Estimates from a network trained on simulations (not first-principles results)

ML-r²SCAN+U run on triclinic Sr3YCr2O8 (P1, no. 1), at 300 kelvin finished: lattice thermal conductivity κ_pure of isotopically pure material = 3.9 W/m·K
ML-r²SCAN run on monoclinic Zn2Al2O5 (Cm, no. 8), temperature: 300 finished: mean κ_lat at 300 K with no phonon–isotope scattering (r2SCAN phonon BTE) = 16.1 W/m·K